Approximate values from a learned model for known or invented materials.

Calculations on monoclinic Sr3CuO6 (P2_1/c) with ML-r2SCAN+U yield a mh of 6.7 m₀.
With ML-DFT-r2SCAN, we obtain for rhombohedral CaZr4P6O24 (R-3) a mh of 13.9 m₀.
Calculations on Fr3Mn2I2Br5 (I4/mmm) with ML-r2SCAN+U+rVV10 yield a mh of 2.92 m₀.
Calculations on triclinic Sn2Zn2Rb2Se3S2 (P-1) with ML-r2SCAN+rVV10 yield a mh of 0.95 m₀.
Calculations on triclinic C26H34N4O6S2 (P-1) with ML-r2SCAN+rVV10 yield a mh of 10.6 m₀.
With ML-DFT-r2SCAN, we obtain for HoLiS2 (P41212) a mh of 1.03 m₀.
With ML-DFT-r2SCAN, we obtain for Y3B9As2O23 (Pnma) a mh of 13.0 m₀.
Calculations on tetragonal TiAg4O4 (I-42m) with ML-r2SCAN+rVV10 yield a mh of 1.92 m₀.
Calculations on cubic W6SrBa2K8O26 (Im-3m) with ML-DFT-r2SCAN yield a mh of 4.9 m₀.
With ML-r2SCAN+rVV10, we obtain for monoclinic Ba2K4GeP4 (Cc) a mh of 2.22 m₀.
With ML-r2SCAN+U, we obtain for monoclinic Hg2NiCuK2Cs2F12 (Cm) a mh of 4.3 m₀.
Calculations on Ga2AlCrO6 (R3) with ML-r2SCAN+U yield a mh of 5.3 m₀.